Estimates from a network trained on simulations for real and hypothetical materials (not first-principles results):

When Ca3Y2O6 (Pbam, No. 55) is calculated with ML-r²SCAN, the cohesive energy is 6.3 eV/atom. We ran ML-r2SCAN and r2SCAN+rVV10 on RbNdGeTe4 (P2_1, No. 4) and found that its electronic polarizability is 41 Å³ per formula unit. We ran ML-r2SCAN+rVV10 on Sc6GaI10 (P-1, No. 2) and found that its bulk modulus (K) is 22 GPa. We ran ML-HSE06 + spin-orbit coupling on the interface of Ga0.25In0.75As with Al0.5In0.5As, pseudomorphic on Ge(110) and found that its estimated band gap of the first layer is 0.47 eV. When Cu4Pt7 (C2/m, No. 12) is calculated with ML-r²SCAN, the imaginary dielectric function ε2 (interband only) at 1.5 eV is 36. When Rb2KBi2F9 (P321, No. 150) is calculated with ML-r2SCAN+rVV10 shifted to the HSE06 gap, the refractive index along the c axis at 589 nm is 1.6. We ran ML-r²SCAN on IrB4 (Immm, No. 71) and found that its reflectance at the dip is 28 %. When Nb6MnNi2 (P-62m) is calculated with ML-r²SCAN, the electronic density of states at the Fermi level N(EF) is 0.9 per eV per atom. We ran ML-r²SCAN on LaVSi (I4/mmm) and found that its electrical resistivity times electron mean free path (ρ·λ) for transport along the best axis is 26 ×10⁻¹⁶ Ω m². We ran ML-r²SCAN on LiNbRu2 (Fm-3m) and found that its binding energy per atom relative to free atoms (SOC included) is 5.2 eV/atom. When NaErW2O8 (P-3m1, No. 164) is calculated with ML-r²SCAN, the vibrational Helmholtz free energy at 298 K is 26 meV/atom. We ran ML-r²SCAN on Mn2Fe2SiAg4GeS12 (C2/m) and found that its mdh* is 3.5 m_0. When Ti2Re3Al (P6_3/mmc, No. 194) is calculated with ML-r²SCAN, the ρλ product along the least favorable axis is 18 ×10⁻¹⁶ Ω m². When Bi4O6S (P2_1/c, No. 14) is calculated with ML-r2SCAN+rVV10 shifted to the HSE06 gap, the birefringence at 589 nm is 0.10. When CaMnAgPbCl8 (P-1, No. 2) is calculated with ML-r2SCAN+U+rVV10, the P(EF) is 100 %. We ran ML-r2SCAN+rVV10 shifted to the HSE06 gap on magnesium metasilicate (P2_1/c, No. 14) and found that its photon energy hν at the 1 per micron onset of direct absorption is 7.2 eV.